Machine-learning estimates for real and hypothetical materials.

[ML-DFT (r2SCAN)] Na2La2Y2HgO8 (R-3m) (remark: without LO-TO splitting): top optical phonon = 572 cm-1
[ML-DFT (r2SCAN)] Rh2GaGe (P4/mmm): bulk modulus = 194 GPa